# Learned estimates of DFT results for known or invented materials

| crystal | symmetry | system | functional | remark | (1+/0) charge transition level above the VBM [eV] |
|---|---|---|---|---|---|
| Sc2 Se4 Zn1 | Fd-3m, no. 227 | Se vacancy defect (VSe) | ML-HSE06 | further charges may be stable | 1.1 |
| Ba1 N2 O2 Si2 | Pbcn, no. 60 | S incorporated on the N sublattice (SN) | ML-DD-RSH-CAM | further charges may be stable | 5.1 |
| SrCa5O6 | C2/m | Cl on O's site | ML-r²SCAN with HSE06 band edges | further charges may be stable | 5.2 |
| titanium orthosilicate | I41/a, no. 88 | Co incorporated on the Ti sublattice (CoTi) | ML-r²SCAN with HSE06 band edges | further charges may be stable | 0.8 |
| Bi5 Cs1 La2 Li6 Sn1 | P-1, no. 2 | native La interstitial (La_{i}) | ML-HSE06 | further charges may be stable | 0.5 |
| yttrium niobate | P2/c, no. 13 | O vacancy defect (VO) | ML-r²SCAN with HSE06 band edges | further charges may be stable | 3.8 |
| La1 Mg2 N4 Sb1 | Pmn21, no. 31 | La on the Mg site (LaMg) | ML-r²SCAN with HSE06 band edges | further charges may be stable | 2.7 |
| Ba5 O9 Pt2 | P321, no. 150 | N incorporated on the O sublattice (NO) | ML-DD-RSH-CAM | further charges may be stable | 1.0 |
| N8 O6 Si6 Sn3 | P-3, no. 147 | O vacancy defect (VO) | ML-HSE06 | further charges may be stable | 1.4 |
| Ca3 O6 Pt1 Zn1 | R-3c, no. 167 | O vacancy defect (VO) | ML-HSE06 | further charges may be stable | 1.3 |
| N3 Sc2 Y1 | P-3m1, no. 164 | interstitial H (H_{i}) | ML-HSE06 | further charges may be stable | 0.9 |
| PdSe | P42/m | interstitial Se | ML-r²SCAN with HSE06 band edges | further charges may be stable | 0.7 |
| Ca6 Ga1 N5 | P63/mcm, no. 193 | Sr incorporated on the Ga sublattice (SrGa) | ML-r²SCAN with HSE06 band edges | further charges may be stable | 0.7 |
| BaF2 | Pnma | O on F's site | ML-r²SCAN with HSE06 band edges | further charges may be stable | 1.8 |
| Hf7Zn8Ir7I2O43 | C2/c | interstitial Hf | ML-r²SCAN with HSE06 band edges | further charges may be stable | 1.3 |
| Mg4P6N12Se | R3 | N vacancy | ML-HSE06 | further charges may be stable | 2.9 |
| Na4 O5 U1 | I4/m, no. 87 | native Na interstitial (Na_{i}) | ML-HSE06 | further charges may be stable | 3.1 |
| GaAlAs2 | R3m | C on Al's site | ML-DD-RSH-CAM | further charges may be stable | 1.3 |
| gamma-magnesium orthogermanate | - | vanadium incorporated on the Mg sublattice | ML-DD-RSH-CAM | further charges may be stable | 5.2 |
| Al1 As4 Ga3 | P-43m, no. 215 | Si incorporated on the Ga sublattice (SiGa) | ML-r²SCAN with HSE06 band edges | further charges may be stable | 1.7 |
| magnetoplumbite-type lead hexaaluminate | - | Cl incorporated on the O sublattice (ClO) | ML-DD-RSH-CAM | further charges may be stable | 6.1 |
| Ca1 O6 Y2 Zr1 | R3, no. 146 | La incorporated on the Ca sublattice (LaCa) | ML-r²SCAN with HSE06 band edges | further charges may be stable | 5.4 |
| zincospiroffite (Zn2Te3O8) | - | Sm incorporated on the Te sublattice (SmTe) | ML-r²SCAN with HSE06 band edges | further charges may be stable; 4f levels left out | 1.2 |
| Cu1 Rb1 S3 Ti1 | Pnma, no. 62 | Cr incorporated on the Cu sublattice (CrCu) | ML-r²SCAN with HSE06 band edges | further charges may be stable | 0.7 |